# Output of a DFT surrogate (not calculations)

We ran ML-r²SCAN on WCaGa (P6̄m2) and found that its estimated band gap is 0.00 eV.